Estimates, from a fitted model

For each compound: ML-estimated highest phonon frequency [cm^-1]; ML-estimated Debye temperature [K]; ML-estimated average atomic volume [Å³ per atom]; ML-estimated incompressibility [GPa]
AlP3I3Br21 | 490 110 34.5 8.3
monoclinic Bi₂CoMnO₆ (P2₁/c) | 640 316 12.07 115
ZnWFeO4 | 727 391 11.28 149
Cs₂CF₆ | 1091 144 20.0 12.9
LiZn0.6Mg0.4P | 399 509 16.76 60
W₀.₀₆Mo₂.₉₄Ge | 276 507 15.07 250
LuBi₀.₀₃Ge₁.₉₇ | 224 279 19.68 85
YAg₃I₆ | 173 111 35.4 15.7
Cu₂SbLiO₅ | 780 445 10.81 105
Sc₃GaO₆ | 712 642 11.39 189
LiGa₀.₉₇Al₀.₀₃Te₂ | 350 192 29.1 31.1
LiBH₈O₇ | 3630 448 8.28 26.9
AlAs0.62P0.38 | 427 429 21.8 80
SbSe₀.₂S₀.₈ | 287 204 25.7 35.2
monoclinic Zn₂La₂O₅ (C2/c) | 637 388 13.62 126
YAl₃B₄S₁₂ | 930 366 19.19 52
TiPdPb | 202 254 20.2 108
LiPOC | 1796 310 15.63 21.2
Ag2MnGeS4 | 395 229 22.0 59
Ba₄Al₆O₁₃ | 907 385 15.54 88
BiSeCl | 227 149 27.4 30.0
Tl2BaGeTe4 (I-42m) | 213 126 34.0 21.1
As₂PdC₂ | 1377 225 18.38 39.5
Li2Mn3CuO8 (Fd-3m) | 659 533 9.73 123
YZrFe₃B₄O₁₄ | 1244 580 10.22 180
CrGeS₃ | 439 293 19.46 40.3
Na₂MgF₄ | 518 498 12.02 58
AgCdCO₃F | 1485 256 13.07 74
SnPt0.04S0.96 | 281 221 24.3 35.6
Rb₂Mn₃PtN₄ | 739 287 16.51 60
CoH₂SeO₅ | 2329 359 10.68 47.5
TlAgPtIF₇ | 563 154 17.22 29.2